Properties predicted by machine learning for possibly hypothetical materials (not simulated directly)

compound, theory, remark, formation energy [eV per atom]
amorphous 79HfO2-21WO3 (mol%), ML-r2SCAN+rVV10, a learned potential made the glass, -3.3
amorphous Zn62Ge21W17 oxide, ML-r2SCAN+rVV10, a learned potential made the glass, -1.8